Predictions of a model fitted to DFT for materials that may not exist (not calculations).

hexagonal B4 Cr1 Ti1 (10-12) (P6/mmm) by an ML model of the study of adsorption in HSE06 (starting from r2SCAN's structures) → adsorption energy of N by HSE06 -1.10 eV
Sc34GaSb33O (P1), (001) surface by ML-DFT-r2SCAN → adsorption energy of O by r2SCAN -0.93 eV
tetragonal Co1 Cu1 Te1 (001) (P4/nmm) by ML-RPBE → adsorption energy of H by RPBE 0.72 eV
Li2SrZn (R3m), (0001) surface by ML-RPBE → adsorption energy of H by RPBE -0.45 eV
orthorhombic Ir1 Pd1 Yb1 (001) (Imma) by ML-RPBE → adsorption energy of C by RPBE 1.88 eV
cubic Co2 Cu4 In2 Sb2 Sc13 (111) (Fm-3m) by ML-RPBE → adsorption energy of CO by RPBE -2.41 eV
trigonal Au6 Bi4 Ni1 Te4 (0001) (P3m1) by ML-RPBE → adsorption energy of O by RPBE 1.75 eV
tetragonal Pt4 Rh4 Te1 Zn6 (111) (P4mm) by ML-RPBE → adsorption energy of H by RPBE -0.39 eV
tetragonal Ga5 Ti3 (112) (P4/mmm) by ML-DFT-r2SCAN → adsorption energy of H by r2SCAN -0.72 eV
monoclinic Ag1 Te4 Ti2 (010) (C2/m) by ML-RPBE → adsorption energy of H by RPBE 0.43 eV
HoCuAl (P-62m), (11-21) surface by ML-RPBE → adsorption energy of H by RPBE -0.74 eV
C30H22 (P-1), (11-1) surface by ML-RPBE → adsorption energy of H by RPBE 0.56 eV
cubic Ag2 Rh1 Zn1 (110) (Fm-3m) by ML-RPBE → adsorption energy of H by RPBE -0.31 eV
La2Te (Pnma), (100) surface by ML-BEEF-vdW, on RPBE's structures → adsorption energy of H by BEEF-vdW -0.89 eV
trigonal zirconium(IV) selenide (0001) (P-3m1) by ML-DFT-r2SCAN → adsorption energy of H by r2SCAN 1.14 eV
monoclinic Nb3 O7 (11-2) (P2_1/m) by an ML model of the study of adsorption in HSE06 (starting from r2SCAN's structures) → adsorption energy of H by HSE06 -0.04 eV
BaCoGe (P-3m1), (10-10) surface by ML-RPBE → adsorption energy of H by RPBE -0.46 eV
tetragonal Se4 Si5 Te1 Ti5 (102) (P4/n) by an ML model of the study of adsorption in HSE06+D4 (starting from r2SCAN's structures) → adsorption energy of Cl by HSE06+D4 -1.92 eV
orthorhombic Fe6 Pd1 (011) (Pmmm) by ML-RPBE → adsorption energy of OH by RPBE -0.65 eV
trigonal Mg2 Mo3 N10 Si2 Ta2 (01-11) (P3m1) by an ML model of the study of adsorption in HSE06 (starting from r2SCAN's structures) → adsorption energy of H by HSE06 -1.17 eV
orthorhombic Al1 In1 Zr1 (121) (Imma) by an ML model of the study of adsorption in HSE06 (starting from r2SCAN's structures) → adsorption energy of N by HSE06 -1.79 eV
tetragonal Sr5 Te4 (110) (I4/m) by ML-RPBE → adsorption energy of N by RPBE -0.20 eV
monoclinic Ca2 In2 O5 (111) (Cc) by ML-DFT-r2SCAN → adsorption energy of F by r2SCAN -0.16 eV
monoclinic Bi3 Pt2 Sb1 (20-1) (P2_1) by ML-DFT-r2SCAN → adsorption energy of H by r2SCAN -0.04 eV